- BaMg(PO4)F (C2/c, #15): ML-DFT-HSE06 electronic permittivity 2.63
- stack with a mixed oxide of cerium (75%) and holmium (25%) between amorphous SiO2 and amorphous HfO2: ML-DFT-r2SCAN (remark: a learned potential made the glass; this method failed a lab check; the HfO2 is largely crystalline) threshold shift -0.448 V
- Ba2BiNbO6 (C2/m, #12), (20-1) surface plane: ML-DFT-r2SCAN surface energy 0.64 J/m²
- rhombohedral GeSb2Te4 (0001) on cubic ZrRu (110): ML-r²SCAN+rVV10 (remark: this method failed a lab check) work of separation 1.89 J/m²
- amorphous Zr0.64Ti0.22Si0.14O2: ML-r²SCAN with HSE06's shift (remark: a learned potential made the glass; this method failed a lab check) predicted Tauc gap 4.45 eV
- InP/Ga0.9375In0.0625As heterojunction on In0.875Al0.125P(110): ML-HSE06 with spin–orbit coupling (remark: this method failed a lab check) electron barrier from the first layer into the second -0.27 eV
- AsSiSe (P-1, #2): ML-r²SCAN+rVV10 mean lattice thermal conductivity with one isotope of each element at 300 K by the Boltzmann equation in r2SCAN 7.7 W/(m K)
- LaNiIrGa2 (P4/nmm, #129), (112) surface plane: ML-RPBE adsorption energy of CO by RPBE -1.74 eV